Surrogate-model predictions (not calculations):

We ran ML-DFT (r2SCAN) on orthorhombic Dy2PdGeO6 (#74) and found that its ε(0) is 16.7.